Calculated results with some random noise added

Formula	Symmetry	Case	Method	Remark	Result
cubic GaAs	-	In on Ga's site next to a vacancy of As	approximate HSE06	v_As can rearrange into a lower defect	charge-conserving binding energy for In_Ga(0) + v_As(+1) → In_Ga–v_As(+1) 0.32 eV
4H-SiC	P63mc	P atom occupying a C site next to a N interstitial	approximate HSE06	N_i can rearrange into a lower defect	stabilization energy of the pair in P_C(+1) + N_i(+1) → P_C–N_i(+2) -0.63 eV
monoclinic HfO2	-	Sr_Hf-Li_i pair	approximate HSE06	the host may rearrange around Sr_Hf–Li_i(+2); a lower state of Sr_Hf–Li_i(+2) may be missing; the host may rearrange around Sr_Hf(+1)	complex binding energy, Sr_Hf(+1) + Li_i(+1) → Sr_Hf–Li_i(+2) -0.08 eV
wurtzite GaN	-	Si on the Ga site next to interstitial F	approximate HSE06	F_i can rearrange into a lower defect	reaction energy gain for Si_Ga(+1) + F_i(-1) → Si_Ga–F_i(0) 0.45 eV